amorphous SiO₂/HfO₂ with a mixed-oxide dipole layer (75% Ce, 25% Ge) by ML-r2SCAN (remark: a learned potential made the glass; this method failed a lab check; the HfO2 is largely crystalline) → ΔVt -0.467 V
amorphous SiO₂/HfO₂ with a mixed-oxide dipole layer (75% In, 25% Nb) by ML-r2SCAN (remark: a learned potential made the glass; this method failed a lab check; the HfO2 is largely crystalline) → ΔVt -0.121 V